Surrogate-model predictions

surrogate r2SCAN+rVV10 run on P-6m2 WC(10-10) on Fm-3m ThP(100) finished: work of separation = 2.5 J/m²
surrogate r2SCAN+rVV10 run on film of titanium nitride (100) [Fm-3m] on cesium(100) [Im-3m] finished: work of separation = 0.3 J/m²
surrogate r2SCAN+rVV10 run on film of scandium arsenide (100) [Fm-3m] on lead selenide (100) [Fm-3m] (remark: this method failed a lab check: work of separation) finished: work of separation = 0.5 J/m²
surrogate r2SCAN+rVV10 run on Fm-3m Li2O(111) on Cmcm InVO4(010) finished: work of separation = 0.6 J/m²
surrogate r2SCAN+rVV10 run on film of tantalum triselenide (001) [P2_1/m] on CuAu(101) [P4/mmm] finished: work of separation = 1 J/m²
surrogate r2SCAN+rVV10 run on film of palladium monosilicide (101) [Pnma] on RbSmSe2(10-11) [R-3m] (remark: this method failed a lab check: work of separation) finished: work of separation = 0.6 J/m²
surrogate r2SCAN+rVV10 run on film of Co2MnGe(100) [Fm-3m] on strontium fluoride (110) [Fm-3m] (remark: this method failed a lab check: work of separation) finished: work of separation = 0.7 J/m²
surrogate r2SCAN+rVV10 run on film of chromium dioxide (101) [P4_2/mnm] on silver(110) [Fm-3m] finished: work of separation = 1.6 J/m²
surrogate r2SCAN+rVV10 run on film of zirconium monotelluride (11-20) [P-6m2] on sodium oxide (111) [Fm-3m] (remark: this method failed a lab check: work of separation) finished: work of separation = 1.3 J/m²
surrogate r2SCAN+rVV10 run on I41/amd Sn(100) on Pnma Na2S5(110) (remark: this method failed a lab check: work of separation) finished: work of separation = 0.4 J/m²
surrogate r2SCAN+rVV10 run on P4/mbm Mo3B2(201) on P4/mmm CoPt(001) finished: work of separation = 4.8 J/m²
surrogate r2SCAN+rVV10 run on P-3m1 PtSe2(0001) on P6/mmm LaCu2(0001) finished: work of separation = 1.7 J/m²
surrogate r2SCAN+rVV10 run on film of Co2FeAl(100) [Fm-3m] on calcium hydride bromide (001) [P4/nmm] (remark: this method failed a lab check: work of separation) finished: work of separation = 0.5 J/m²
surrogate r2SCAN+rVV10 run on film of indium(101) [I4/mmm] on nickel oxide (100) [Fm-3m] (remark: this method failed a lab check: work of separation) finished: work of separation = 0.7 J/m²
surrogate r2SCAN+rVV10 run on film of MgRh2O4(100) [Fd-3m] on lanthanum oxybromide (001) [P4/nmm] finished: work of separation = 1.1 J/m²
surrogate r2SCAN+rVV10 run on film of bismuth(01-12) [R-3m] on BST50(100) [I4mm] [perovskite (110)] (remark: this method failed a lab check: work of separation) finished: work of separation = 0.5 J/m²